Rough figures, taken from calculations and perturbed at random.

If you need the electron barrier from TiCoSb into Al$_2$O$_3$ for monoclinic alumina (100) deposited on titanium cobalt antimonide (100), approximate r²SCAN+rVV10 with HSE06 band edges gives 1.4 eV.
The segregation energy at the most favorable site for a solid solution of chlorine in tungsten at a temperature of 600 K, according to approximate DFT-r2SCAN, is -3.26 eV.
For the O-O pair (O$_\text{i}$–O$_\text{i}$) in HfZrO$_4$ (Pc, no. 7, an ordered alloy) (remark: O_i–O_i(-4) may not be converged), the metastable E$_{CBM}$ - E(3-/4-) at the approximate DFT-HSE06 level of theory is about 4.43 eV.
We consider a solid solution of strontium in palladium at a temperature of 400 K, for which the approximate DFT-r2SCAN grain boundary segregation free energy is about -1.12 eV.
